{"formula": "calcium oxide (CaO)", "sg": "I4/mcm, no. 140", "case": "neutral Ca-site vacancy, Ca-rich", "xc": "ML-r²SCAN", "energy of formation [eV]": 7.64}
{"formula": "CdGa2O4", "sg": "I-4", "case": "neutral O vacancy, O-rich", "xc": "ML-r2SCAN+rVV10", "energy of formation [eV]": 4.14}
{"formula": "SrNO₃H", "sg": "P2₁/c, no. 14", "case": "neutral Sr-site vacancy, Sr-rich", "xc": "ML-r²SCAN", "energy of formation [eV]": 10.34}
{"formula": "As₃Se₄", "sg": "R-3m, no. 166", "case": "neutral As-site vacancy, As-rich", "xc": "ML-r2SCAN+rVV10", "energy of formation [eV]": -0.78}
{"formula": "Y₅PC₆", "sg": "C2/m, no. 12", "case": "neutral Y-site vacancy, Y-rich", "xc": "ML-r²SCAN", "energy of formation [eV]": 4.15}
{"formula": "TiNiPt₂ intermetallic", "sg": "P4/mmm, no. 123", "case": "neutral Ti-site vacancy, Ti-rich", "xc": "ML-r²SCAN", "energy of formation [eV]": 2.81}
{"formula": "strontium magnesium telluride Sr₃Mg₃Te₅", "sg": "Pnma, no. 62", "case": "neutral Te-site vacancy, Te-rich", "xc": "ML-r2SCAN+rVV10", "energy of formation [eV]": 3.92}
{"formula": "YAg(CO₃)₂", "sg": "C2/c, no. 15", "case": "neutral C-site vacancy, C-rich", "xc": "ML-r²SCAN", "energy of formation [eV]": 6.43}
{"formula": "hafnium titanium nitride Hf₅Ti₂N₈", "sg": "Cmmm, no. 65", "case": "neutral N-site vacancy, N-rich", "xc": "ML-r²SCAN", "energy of formation [eV]": 3.54}
{"formula": "Cd₂ZnTe₂O", "sg": "Cmc2₁, no. 36", "case": "neutral O-site vacancy, O-rich", "xc": "ML-r2SCAN+rVV10", "energy of formation [eV]": 3.40}
{"formula": "Cs₂Sr₂AgBi₂S₂", "sg": "Cmcm, no. 63", "case": "neutral S-site vacancy, S-rich", "xc": "ML-r²SCAN", "energy of formation [eV]": 4.51}
{"formula": "Sc₁₂Ni₆Zn intermetallic", "sg": "Im-3, no. 204", "case": "neutral Zn-site vacancy, Zn-rich", "xc": "ML-r²SCAN", "energy of formation [eV]": 2.21}
{"formula": "MgFeV4O12", "sg": "C2", "case": "neutral Fe vacancy, Fe-rich", "xc": "ML-r2SCAN+U", "energy of formation [eV]": 3.53}
{"formula": "gallium copper oxide Ga₃CuO₆", "sg": "P-1, no. 2", "case": "neutral O-site vacancy, O-rich", "xc": "ML-r²SCAN", "energy of formation [eV]": 1.90}
{"formula": "rhenium scandium oxide Re₂Sc₂O₇", "sg": "Fd-3m, no. 227", "case": "neutral Sc-site vacancy, Sc-rich", "xc": "ML-r2SCAN+U", "energy of formation [eV]": 7.91}
{"formula": "CrBiTeS₂", "sg": "C2/m, no. 12", "case": "neutral S-site vacancy, S-rich", "xc": "ML-r2SCAN+rVV10", "energy of formation [eV]": 2.07}
{"formula": "MgRu2Al10", "sg": "Cmcm", "case": "neutral Mg vacancy, Mg-rich", "xc": "ML-r²SCAN", "energy of formation [eV]": 1.13}
{"formula": "lanthanum thallium iron oxide LaTl₃Fe₄O₁₂", "sg": "Pm, no. 6", "case": "neutral O-site vacancy, O-rich", "xc": "ML-r2SCAN+U", "energy of formation [eV]": 1.90}
{"formula": "H4Ni3O8", "sg": "C2/c", "case": "neutral Ni vacancy, Ni-rich", "xc": "ML-r2SCAN+U", "energy of formation [eV]": 4.76}
{"formula": "silver chromium thiophosphate (AgCrP₂S₆)", "sg": "P3m1, no. 156", "case": "neutral Cr-site vacancy, Cr-rich", "xc": "ML-r2SCAN+rVV10", "energy of formation [eV]": 4.85}
{"formula": "Zn8Hg3Se5S6", "sg": "I4/mmm", "case": "neutral Se vacancy, Se-rich", "xc": "ML-r²SCAN", "energy of formation [eV]": 1.64}
{"formula": "PdAuMg", "sg": "Pnma", "case": "neutral Pd vacancy, Pd-rich", "xc": "ML-r²SCAN", "energy of formation [eV]": 1.18}
{"formula": "ScTiNb intermetallic", "sg": "P-62m, no. 189", "case": "neutral Nb-site vacancy, Nb-rich", "xc": "ML-r²SCAN", "energy of formation [eV]": 2.01}
{"formula": "Sc₂SbAs", "sg": "P6₃/mmc, no. 194", "case": "neutral As-site vacancy, As-rich", "xc": "ML-r2SCAN+rVV10", "energy of formation [eV]": 4.18}
{"formula": "titanium digermanide (TiGe₂)", "sg": "P6₂22, no. 180", "case": "neutral Ti-site vacancy, Ti-rich", "xc": "ML-r²SCAN", "energy of formation [eV]": 3.20}
{"formula": "Pr3Pd4Si4", "sg": "Immm", "case": "neutral Pr vacancy, Pr-rich", "xc": "ML-r²SCAN", "energy of formation [eV]": 4.38}
{"formula": "praseodymium aluminum oxide PrAl₃O₆", "sg": "P-3m1, no. 164", "case": "neutral Pr-site vacancy, Pr-rich", "xc": "ML-r²SCAN", "energy of formation [eV]": 13.78}
{"formula": "Au₁₂Zn₆In intermetallic", "sg": "R-3, no. 148", "case": "neutral Au-site vacancy, Au-rich", "xc": "ML-r²SCAN", "energy of formation [eV]": 0.29}
{"formula": "AcTe₂Bi", "sg": "Cmcm, no. 63", "case": "neutral Bi-site vacancy, Bi-rich", "xc": "ML-r²SCAN", "energy of formation [eV]": 0.44}
{"formula": "titanium copper nickel oxide TiCuNi₂O₅", "sg": "P-1, no. 2", "case": "neutral O-site vacancy, O-rich", "xc": "ML-r2SCAN+U", "energy of formation [eV]": 3.14}
{"formula": "platinum sulfide Pt₅S₄", "sg": "P2₁/c, no. 14", "case": "neutral S-site vacancy, S-rich", "xc": "ML-r²SCAN", "energy of formation [eV]": 2.64}
{"formula": "strontium barium oxide SrBa₇O₈", "sg": "Cm, no. 8", "case": "neutral Sr-site vacancy, Sr-rich", "xc": "ML-r²SCAN", "energy of formation [eV]": 7.62}